Q: What does ML-r2SCAN+rVV10 with HSE06 band edges give for a CsCl-type YbPd(110)/GaSe(0001) [P6$_{3}$/mmc] Schottky contact (remark: this method failed a lab check)?
A: The p-type barrier height is 1.54 eV.

Q: What does ML-r²SCAN give for MnTi$_{5}$ (P4/mmm, no. 123)?
A: The log-log slope of magnetic moment versus volume is 4.39.